Estimates, from a fitted model

# ML-estimated band gap E_g [eV]; ML-estimated compression modulus [GPa]; ML-estimated Debye characteristic temperature [K]; ML-estimated relative permittivity; ML-estimated volume per atom [Å³]
SrHgS2 = 2.17 41.1 200 15.8 25.9
Na2AgP = 1.24 31.9 260 15.4 21.9
C4S3F4 = 3.44 7.8 190 4.00 15.93
La2Hg0.1Cd0.9S4 = 2.47 68 240 17.2 24.6
NaZn2AsS5 = 2.65 33.7 270 9.2 22.2
Y4GeS4 = 0.97 72 360 15.9 23.7
BeCu2GeS3.9Te0.1 = 2.36 91 390 9.1 17.50
Hf0.85Ge0.15Se2 = 1.04 42.7 200 23.8 24.3
RbTe4SiBi = 0.90 16.2 130 21.6 36.3
AlCuNi0.08Se1.92 = 2.38 74 280 8.7 21.4
AgAl0.37Ga0.63S2 = 2.92 68 260 8.1 21.1
Na1.96ZnAg0.04Ge = 0.82 31.0 260 17.8 23.5
Ni0.83Fe0.17O = 3.63 188 580 12.5 9.34
CuBi(SbTe3)2 (P-31c, #163) = 0.32 34.3 150 61 30.8
Gd4TiSe3.98S0.02O4 = 0.32 81 270 28.0 19.53
CsCe2CuS4 (Cmcm, #63) = 1.79 42.9 230 12.5 26.7